Surrogate-model predictions for known or invented materials (not simulated directly)

We ran ML-r2SCAN meta-GGA on rock-salt PaN and found that its estimated energy gap including spin-orbit interaction is 0.00 eV. We ran ML-HSE06 hybrid DFT on In2RuMoSe6 [P21/c] and found that its estimated energy gap including spin-orbit interaction is 0.75 eV. We ran ML-r2SCAN meta-GGA on Ca3Mg2P4 [C2/m] and found that its estimated energy gap including spin-orbit interaction is 0.08 eV. We ran ML-HSE06 hybrid DFT on TlAcTeO6 [P63mc] and found that its estimated energy gap including spin-orbit interaction is 3.26 eV. When monoclinic Cs1 La1 O2 [#15] is calculated with ML-HSE06 hybrid DFT, the estimated energy gap including spin-orbit interaction is 4.11 eV. When monoclinic Cd1 Cu1 H6 Ir1 [#5] is calculated with ML-HSE06 hybrid DFT, the estimated energy gap including spin-orbit interaction is 1.91 eV. We ran ML-HSE06 hybrid DFT on tetragonal Ga1 In1 N4 Sc2 [#82] and found that its estimated energy gap including spin-orbit interaction is 3.22 eV. When rhombohedral Au1 Pd2 Si4 [#166] is calculated with ML-r2SCAN meta-GGA, the estimated energy gap including spin-orbit interaction is 0.00 eV. We ran ML-r2SCAN meta-GGA on hexagonal Au2 Sc4 Sn1 [#194] and found that its estimated energy gap including spin-orbit interaction is 0.00 eV. When monoclinic Cd1 Na2 S2 Se2 Si1 [#5] is calculated with ML-HSE06 hybrid DFT, the estimated energy gap including spin-orbit interaction is 3.12 eV. When orthorhombic Ag1 In1 Se1 Te1 [#24] is calculated with ML-r2SCAN+rVV10, the estimated energy gap including spin-orbit interaction is 0.33 eV. We ran ML-HSE06 hybrid DFT on tetragonal Al1 In1 O6 Te1 [#102] and found that its estimated energy gap including spin-orbit interaction is 3.31 eV. When tetragonal In1 Ru1 Sn1 [#107] is calculated with ML-HSE06 hybrid DFT, the estimated energy gap including spin-orbit interaction is 0.00 eV. We ran ML-r2SCAN+rVV10 on K2Co6Te3H4S3 [C222] and found that its estimated energy gap including spin-orbit interaction is 0.23 eV. When orthorhombic N1 O1 Te2 Y3 [#62] is calculated with ML-r2SCAN meta-GGA, the estimated energy gap including spin-orbit interaction is 1.37 eV. When tetragonal Al3 Cr6 Ga2 W3 Zn3 [#99] is calculated with ML-r2SCAN meta-GGA, the estimated energy gap including spin-orbit interaction is 0.00 eV. When orthorhombic Cs2 Li2 S1 Se1 [#51] is calculated with ML-HSE06 hybrid DFT, the estimated energy gap including spin-orbit interaction is 3.23 eV. We ran ML-r2SCAN meta-GGA on tetragonal In1 Sn3 Y3 [#119] and found that its estimated energy gap including spin-orbit interaction is 0.00 eV. We ran ML-r2SCAN+rVV10 on Be2MgBi5 [Cm] and found that its estimated energy gap including spin-orbit interaction is 0.00 eV. When AgUPO6 [P21/c] is calculated with ML-r2SCAN meta-GGA, the estimated energy gap including spin-orbit interaction is 1.63 eV. When orthorhombic Cd3 F5 In3 Nb2 O2 [#65] is calculated with ML-r2SCAN meta-GGA, the estimated energy gap including spin-orbit interaction is 0.01 eV. When tetragonal Gd2 Ge1 O8 Te1 [#82] is calculated with ML-r2SCAN meta-GGA, the estimated energy gap including spin-orbit interaction is 3.20 eV. When CaRh3Sb [Imma] is calculated with ML-r2SCAN meta-GGA, the estimated energy gap including spin-orbit interaction is 0.00 eV.